ML-r²SCAN gives Cr<sub>2</sub>P<sub>4</sub>Sr<sub>3</sub> (space group #12) an interband ε2 (2 eV) of 9.0. ML-r²SCAN + spin-orbit coupling gives Lu<sub>2</sub>O<sub>7</sub>Zr<sub>2</sub> (space group #38) a r2SCAN gap with the coupling of 3.96 eV. ML-r²SCAN gives B<sub>2</sub>Ir<sub>2</sub>LaN (space group #139) a longitudinal sound speed of 5.62 km/s. ML-r²SCAN predicts that Rh3Zn5 (space group I4/mmm) has a reflectance (dip in reflectance) of 44.8 %.